Crystal & Symmetry & Theory & Result \\
\hline
NiPdRuTi & Pmmm & ML-r²SCAN & Im(ε) at 633 nm 47 \\
ordered Mg$_{0.75}$Cd$_{0.25}$O & Cmmm & ML-r²SCAN & C$_{66}$ 99 GPa \\
La3Sc4USe8 & P-6m2 & ML-r2SCAN+rVV10 & interband ε$_2$ at 5 eV 7.8 \\
NdSbO$_4$ (neodymium orthoantimonate) & C2/c & ML-r²SCAN & integrated IR intensity (strongest peak) 822 km/mol \\